Values estimated by a neural network for known or invented materials.

According to ML-r2SCAN+rVV10 with HSE06 band edges, the point defect La_Ba in BaMgP2 in No. 8 (Δμ at the growth limit of lowest defect ΔH_f) (remark: further charges may be stable) has a formation energy with Fermi level in mid gap of 0.26 eV.